Estimates for ideal, clean interfaces

Compound, Functional, Remark, W_sep [J/m²]
TaB2 (0001)/CrSb (10-10) junction, estimated r2SCAN+rVV10, -, 3.34
P63/mmc TaS2(0001) on Pm-3m SrTl(110), estimated r2SCAN+rVV10, -, 1.63
P4/mmm MnIr(112) on Pnma YScO3(110), estimated r2SCAN+rVV10, this method failed a lab check: work of separation, 1.69
NdS (100)/As2Te3 (100) junction, estimated r2SCAN+rVV10, this method failed a lab check: work of separation, 0.63